Estimates for ideal, clean interfaces

Crystal; Method; Remark; Work of separation W_sep [J/m^2]
film of RuAl(110) on VSi-ended V₃Si(001); ML-predicted r2SCAN+rVV10; this method has passed no lab check, and failed one on pairs that react; 4.63
Fm3̄m Na₂Te(110) covered by P2/c ScNbO₄(110); ML-predicted r2SCAN+rVV10; -; 0.7
I4/mcm Hf₂Ge(101) covered by Fm3̄m ScS(100); ML-predicted r2SCAN+rVV10; -; 1.55
R3̄m B₆P(011̄2) covered by Fm3̄m Rb₂PtCl₆(111); ML-predicted r2SCAN+rVV10; -; 1.16
Fm3̄m CoO(100) covered by Fm3̄m CaSe(100); ML-predicted r2SCAN+rVV10; -; 0.6
Fm3̄m BaO(100) covered by Pm3̄m Ni₃Si(100); ML-predicted r2SCAN+rVV10; this method failed a lab check: work of separation; 1.27
film of Fe(110) on GaPO₄(011̄2); ML-predicted r2SCAN+rVV10; this method failed a lab check: a work of adhesion's change between two substrates; 1.73
Fd3̄m Ge(100) covered by P6₃/mmc Hf(0001); ML-predicted r2SCAN+rVV10; this method failed a lab check: work of separation; 3.02
I4̄2d AgInSe₂(110) covered by P4₂/mnm CoF₂(101); ML-predicted r2SCAN+rVV10; -; 0.48
Fm-3m Co2FeAl(110) on R-3m MoB2(10-14); ML-predicted r2SCAN+rVV10; -; 3.61
P6/mmm YbSi₂(101̄1) covered by Pbam Ru₅Si₃(010); ML-predicted r2SCAN+rVV10; -; 3.79
R3̄m CdCN₂(112̄0) covered by I4/m Hf₅Te₄(100); ML-predicted r2SCAN+rVV10; this method failed a lab check: work of separation; 0.7